Approximate values from a learned model for real and hypothetical materials.

At the ML-r²SCAN level, orthorhombic C8 Mo1 V15 (space group Amm2) shows a bulk modulus K of 261 GPa.

At the ML-r2SCAN+rVV10 with HSE06 band edges level, tetragonal GeO2(100)/trigonal BaMg2Sb2(10-11) shows a band offset VBM(film) − VBM(substrate) of -3.89 eV.

According to ML-r²SCAN, orthorhombic silver tantalate (space group Pnma) has an elastic shear modulus of 78 GPa.

According to ML-r2SCAN+rVV10, hexagonal ScTe(10-10) deposited on tetragonal CuAl2(110) (remark: this method failed a lab check) has a work of separation per unit area of 0.91 J/m^2.

According to ML-r²SCAN, Fe3Bi on amorphous ZrO2 (remark: a learned potential made the glass) has an unrelaxed work of adhesion of 0.22 J/m^2.

At the ML-r²SCAN level, Ni2Si on InGaP2(110) shows an interface energy per unit area of 1.26 J/m^2.

According to ML-r²SCAN, Ti2V4Co3O15 (space group P1) (at 300 K) has an isotopically pure lattice thermal conductivity of 5.6 W/(m·K).

According to ML-r2SCAN+U, trigonal Ca1 Ir1 Mn1 O6 (space group P312) (remark: without LO-TO splitting) has a maximum zone-center phonon frequency (no LO-TO splitting) of 706 cm-1.

According to ML-r²SCAN, amorphous Ta47Fe41B12 (remark: a learned potential made the glass) has a per-atom formation energy of 0.06 eV/atom.

At the ML-r²SCAN level, CaY2F8 (space group P4/mmm) shows an average electron effective mass of 0.84 mₑ.

According to ML-r²SCAN, Na2UMo2O10 (space group C2/m) (remark: without LO-TO splitting) has a maximum zone-center phonon frequency (no LO-TO splitting) of 973 cm-1.

According to ML-r²SCAN, crystalline ScTaN2 on amorphous HfO2 (remark: a learned potential made the glass; this method failed a lab check) has an effective metal work function of 3.55 eV.

According to ML-r²SCAN, VRh on InAlAs2(110) has an interface energy per unit area of 0.46 J/m^2.

At the ML-r²SCAN level, orthorhombic magnesium metasilicate (space group Pnma) shows a r2SCAN-calculated ε_inf of 3.20.

At the ML-r²SCAN level, In5Mn (space group C2/m) shows a formation enthalpy of 0.02 eV/atom.

According to ML-r2SCAN with HSE06's shift, amorphous Sc29Se58Te13 (remark: a learned potential made the glass; this method failed a lab check) has an estimated band gap energy by the Tauc method of 1.62 eV.

According to ML-r2SCAN with HSE06's shift, non-crystalline Al16.8B12.9La5.1Si4.3O60.9 (remark: a learned potential made the glass; this method failed a lab check) has an estimated band gap energy by the Tauc method of 6.62 eV.

At the ML-HSE06 + SOC level, In0.5625Ga0.4375P0.375Sb0.625/CdS0.75Se0.125Te0.125 on GaSb(110) (remark: this method failed a lab check) shows a band offset VBM(first layer) − VBM(second layer) of 1.23 eV.

According to ML-r2SCAN+rVV10, non-crystalline TiGeTe (atomic ratio Ti:Ge:Te = 18:44:38) (remark: a learned potential made the glass) has a per-atom formation energy of -0.13 eV/atom.

At the ML-r2SCAN on a learned potential's paths level, boron diffusing interstitially in cubic B6 Zr1 (space group Pm-3m) (path: the easiest) shows a migration barrier Em of 0.77 eV.

According to ML-r²SCAN, Ca5Ac2 (space group I4/mmm) has a formation enthalpy of 0.03 eV/atom.

At the ML-HSE level, monoclinic C2 Mn1 Nb5 Pb4 S8 (space group P2/m) shows an estimated electronic band gap of 0.00 eV.

According to ML-r²SCAN, the (21-31) face of dolomite-type BaSn(BO3)2 has a DFT-r2SCAN adsorption energy of atomic hydrogen of 0.13 eV.

According to ML-r²SCAN, the (211) surface of CaIrO3 (space group Pnma) has a vacuum work function of 4.86 eV.

At the ML-r²SCAN level, TiFe5W6 (space group Immm) shows a formation enthalpy of 0.14 eV/atom.

At the ML model of a learned potential level, non-crystalline Y21.6La9.2Ga9.2O60 shows a density of 5.10 g/cm^3.

According to ML-r2SCAN with hybrid band edges, a-Ga2Mg2O5 on a 1L MoSe2 substrate (remark: a learned potential made the glass; this method failed a lab check) has a conduction band offset (CBO, the insulator minus the semiconductor) of 1.22 eV.

According to ML-HSE06 + SOC, the In0.25Ga0.75As0.3125Sb0.6875/AlAs0.6875Sb0.3125 heterojunction, (001) orientation, at the in-plane lattice constant of Zn0.1875Cd0.8125Se (remark: this method failed a lab check) has a band offset CBM(second layer) − CBM(first layer) of 0.32 eV.

At the ML-r2SCAN with HSE06's shift level, non-crystalline Si29Al4.1Zn1.4O65.5 (remark: a learned potential made the glass; this method failed a lab check) shows an estimated band gap energy by the Tauc method of 6.56 eV.

At the ML-r²SCAN level, hexagonal Ag1 Al2 Co1 (space group P-6m2) shows a bulk modulus K of 122 GPa.

According to ML-r2SCAN+rVV10 with HSE06 band edges, an In(101) contact to 1L PtSe2 (remark: this method failed a lab check) has an electron injection barrier of 0.62 eV.

According to ML-HSE, chlorine on the oxygen site in cubic lithium orthoniobate (space group I-43m) (remark: further charges may be stable) has a transition level ε(+/0) measured from the VBM of 4.42 eV.